# Machine-learning estimates for possibly hypothetical materials (not first-principles results)

bilayer MoPbTeO6
functional: ML-r²SCAN+rVV10
remark: this method failed a lab check
interlayer separation energy: 0.535 J/m²

bilayer of VNiTe3
functional: ML-r²SCAN+rVV10
remark: this method failed a lab check
interlayer separation energy: 0.366 J/m²

bilayer of Ta3SI7
functional: ML-r²SCAN+rVV10
remark: this method failed a lab check
interlayer separation energy: 0.262 J/m²

bilayer of Nb3TeCl7
functional: ML-r²SCAN+rVV10
remark: this method failed a lab check
interlayer separation energy: 0.235 J/m²

bilayer of Co3CrSe8
functional: ML-r²SCAN+rVV10
remark: this method failed a lab check
interlayer separation energy: 0.524 J/m²

bilayer of PCl2
functional: ML-r²SCAN+rVV10
remark: this method failed a lab check
interlayer separation energy: 0.165 J/m²

bilayer V2Te3
functional: ML-r²SCAN+rVV10
remark: this method failed a lab check
interlayer separation energy: 0.343 J/m²

bilayer of InGaSe3
functional: ML-r²SCAN+rVV10
remark: this method failed a lab check
interlayer separation energy: 0.255 J/m²

bilayer of Ti2AsTe2
functional: ML-r²SCAN+rVV10
remark: this method failed a lab check
interlayer separation energy: 0.371 J/m²

bilayer NbScTe4
functional: ML-r²SCAN+rVV10
remark: this method failed a lab check
interlayer separation energy: 0.341 J/m²

bilayer of CdI2O6
functional: ML-r²SCAN+rVV10
remark: this method failed a lab check
interlayer separation energy: 0.789 J/m²

bilayer of As2GaO5(OH)
functional: ML-r²SCAN+rVV10
remark: this method failed a lab check
interlayer separation energy: 0.286 J/m²

bilayer of CrOI
functional: ML-r²SCAN+rVV10
remark: this method failed a lab check
interlayer separation energy: 0.265 J/m²

bilayer CoSe2
functional: ML-r²SCAN+rVV10
remark: this method failed a lab check
interlayer separation energy: 0.692 J/m²

bilayer of Ca2CuO2Cl2
functional: ML-r²SCAN+rVV10
remark: this method failed a lab check
interlayer separation energy: 0.308 J/m²

bilayer of LiSbSe2
functional: ML-r²SCAN+rVV10
remark: this method failed a lab check
interlayer separation energy: 0.312 J/m²

bilayer of ZnAsS3
functional: ML-r²SCAN+rVV10
remark: this method failed a lab check
interlayer separation energy: 0.268 J/m²

bilayer NbTcTe4
functional: ML-r²SCAN+rVV10
remark: this method failed a lab check
interlayer separation energy: 0.348 J/m²

bilayer of CdAs2O6
functional: ML-r²SCAN+rVV10
remark: this method failed a lab check
interlayer separation energy: 0.429 J/m²

bilayer of Tc2Te6I
functional: ML-r²SCAN+rVV10
remark: this method failed a lab check
interlayer separation energy: 0.322 J/m²

bilayer of Ta3NbI7
functional: ML-r²SCAN+rVV10
remark: this method failed a lab check
interlayer separation energy: 0.266 J/m²

bilayer SbOCl
functional: ML-r²SCAN+rVV10
remark: this method failed a lab check
interlayer separation energy: 0.332 J/m²

bilayer of NiSeO3
functional: ML-r²SCAN+rVV10
remark: this method failed a lab check
interlayer separation energy: 0.344 J/m²

bilayer of TcTe2
functional: ML-r²SCAN+rVV10
remark: this method failed a lab check
interlayer separation energy: 0.329 J/m²

bilayer of TiBr2
functional: ML-r²SCAN+rVV10
remark: this method failed a lab check
interlayer separation energy: 0.201 J/m²

bilayer of TaRuTe4
functional: ML-r²SCAN+rVV10
remark: this method failed a lab check
interlayer separation energy: 0.365 J/m²

bilayer of LuAsSe4
functional: ML-r²SCAN+rVV10
remark: this method failed a lab check
interlayer separation energy: 0.269 J/m²

bilayer of TiS
functional: ML-r²SCAN+rVV10
remark: this method failed a lab check
interlayer separation energy: 0.458 J/m²

bilayer MoNbSe4
functional: ML-r²SCAN+rVV10
remark: this method failed a lab check
interlayer separation energy: 0.371 J/m²

bilayer of S(OH)2
functional: ML-r²SCAN+rVV10
remark: this method failed a lab check
interlayer separation energy: 0.324 J/m²

bilayer of ScOBr
functional: ML-r²SCAN+rVV10
remark: this method failed a lab check
interlayer separation energy: 0.213 J/m²

bilayer of VNi2S3
functional: ML-r²SCAN+rVV10
remark: this method failed a lab check
interlayer separation energy: 0.367 J/m²